Surrogate-model predictions

## film of ThTe(111) on FeCo(110)
surrogate r2SCAN+rVV10 results
work of separation: 2.97 J/m^2

## Au(111)/MgAl₂O₄(001) interface
surrogate r2SCAN+rVV10 results
remark: this method failed a lab check: a work of adhesion's change between two substrates
work of separation: 0.72 J/m^2